Machine-learning estimates, not calculations

{"compound": "rutile GeO2", "system": "interstitial Ga in the +1 charge state", "method": "estimated r2SCAN", "migration barrier [eV]": 0.59}
{"compound": "LiTaO3", "space_group": "R3c", "system": "Al_i^+1, rhombohedral", "method": "ML-estimated HSE06", "migration enthalpy [eV]": 1.44}
{"compound": "ZnO", "space_group": "P63mc", "system": "titanium migration by the interstitial mechanism, wurtzite, charge +4", "method": "ML-estimated r2SCAN", "energy barrier for diffusion (excluding formation) [eV]": 1.39}
{"compound": "orthorhombic NiSi", "system": "W_Ni-V_Ni pair", "method": "surrogate r2SCAN", "migration barrier [eV]": 2.54}
{"compound": "zinc-blende ZnS", "system": "0 state of Se substituting S and migrating via a S vacancy", "method": "ML-estimated HSE06", "rate-limiting migration barrier [eV]": 2.73}
{"compound": "HfZrO4", "space_group": "Pc", "system": "interstitial As diffusion, ordered ferroelectric, charge +3", "method": "estimated r2SCAN", "hopping barrier for long-range diffusion [eV]": 2.01}
{"compound": "SiC", "space_group": "P63mc", "system": "Fe in interstitial configuration, q = +3, 4H", "method": "ML-predicted HSE06", "migration barrier [eV]": 2.85}
{"compound": "AlAs", "system": "N_As–V_As complex [+1], zinc-blende", "method": "ML-estimated r2SCAN", "diffusion barrier [eV]": 2.68}
{"compound": "InGaAs2", "space_group": "P-4m2", "system": "Si migration by the interstitial mechanism, ordered zinc-blende, charge 0", "method": "estimated HSE06", "hopping barrier for long-range diffusion [eV]": 0.59}
{"compound": "bixbyite In2O3", "system": "vacancy-mediated Li_In (V_In partner), q = -5", "method": "ML-estimated r2SCAN", "migration energy [eV]": 1.62}
{"compound": "ZrO2", "space_group": "P21/c", "system": "+1 state of Na in interstitial configuration, monoclinic", "method": "ML-r2SCAN", "energy barrier for diffusion (excluding formation) [eV]": 2.32}
{"compound": "TiO2", "system": "Zn_i in charge state 0, rutile", "method": "ML-estimated r2SCAN", "rate-limiting migration barrier [eV]": 0.79}
{"compound": "orthorhombic YF3", "system": "N(i)^+3", "method": "ML-r2SCAN", "kinetic barrier to long-range diffusion [eV]": 0.91}
{"compound": "GaN", "space_group": "P63mc", "system": "vacancy-mediated Zr diffusion, wurtzite, on Ga's site, paired with a vacancy of Ga, charge -2", "method": "surrogate HSE06", "diffusion barrier [eV]": 2.46}
{"compound": "GaSb", "system": "Ti(Ga) diffusing via V(Ga) carrying total charge +1, zinc-blende", "method": "ML-estimated HSE06", "energy barrier for diffusion (excluding formation) [eV]": 1.82}
{"compound": "C", "space_group": "Fd-3m", "system": "vacancy-mediated Se diffusion, diamond-cubic, on C's site, paired with a vacancy of C, charge +1", "method": "ML-predicted r2SCAN", "migration barrier [eV]": 8.73}
{"compound": "garnet Y3Al5O12", "system": "interstitially diffusing Cr in charge state +1", "method": "surrogate HSE06", "hopping barrier for long-range diffusion [eV]": 0.63}
{"compound": "InGaZnO4", "space_group": "P2/m", "system": "migration of interstitial I, ordered crystalline, charge +3", "method": "ML-predicted r2SCAN", "migration barrier [eV]": 1.37}
{"compound": "β-Si3N4", "system": "-1 state of I atom at an interstitial site", "method": "ML-predicted HSE06", "migration barrier [eV]": 0.21}
{"compound": "polar orthorhombic HfO2", "system": "Sc_int with charge +3", "method": "ML-r2SCAN", "migration enthalpy [eV]": 2.56}
{"compound": "HfSiO4", "space_group": "I41/amd", "system": "+5 state of As interstitial, zircon-type", "method": "ML-predicted HSE06", "long-range migration barrier [eV]": 1.5}
{"compound": "SnO2", "space_group": "P42/mnm", "system": "interstitial Mo diffusion, rutile, charge +2", "method": "ML-estimated r2SCAN", "rate-limiting migration barrier [eV]": 1.29}
{"compound": "Si", "system": "Sn_Si bound to a nearest-neighbour Si vacancy with charge +1, diamond-cubic", "method": "ML-estimated r2SCAN", "diffusion barrier [eV]": 1.66}
{"compound": "Sc2O3", "space_group": "Ia-3", "system": "interstitial As atom [+3], bixbyite", "method": "estimated r2SCAN", "migration barrier [eV]": 1.97}
{"compound": "TaN", "space_group": "P-6m2", "system": "Ni_N–V_N complex, WC-type", "method": "ML-estimated r2SCAN", "migration barrier [eV]": 4.7}
{"compound": "Al2O3", "space_group": "R-3c", "system": "migration of interstitial tantalum, corundum, charge 0", "method": "ML-r2SCAN", "energy barrier for diffusion (excluding formation) [eV]": 2.2}
{"compound": "ZnTe", "space_group": "F-43m", "system": "interstitial As diffusion, zinc-blende, charge +1", "method": "ML-r2SCAN", "long-range migration barrier [eV]": 0.54}
{"compound": "YOF", "space_group": "R-3m", "system": "Cd migration by the vacancy mechanism, rhombohedral, on Y's site, paired with a vacancy of Y, charge -4", "method": "ML-estimated HSE06", "rate-limiting migration barrier [eV]": 2.72}
{"compound": "SrTiO3", "space_group": "I4/mcm", "system": "In_i, q = +1, tetragonal", "method": "ML-predicted HSE06", "migration barrier [eV]": 1.11}
{"compound": "CaF2", "system": "Ta on interstitial sites in the +1 charge state, fluorite-type", "method": "ML-predicted HSE06", "diffusion barrier [eV]": 1.76}
{"compound": "zinc-blende CdTe", "system": "-1 state of the B_Cd-V_Cd pair", "method": "estimated r2SCAN", "rate-limiting migration barrier [eV]": 1.93}
{"compound": "bixbyite Y2O3", "system": "+1 state of vacancy-mediated Cl_O (V_O partner)", "method": "surrogate r2SCAN", "kinetic barrier to long-range diffusion [eV]": 2.71}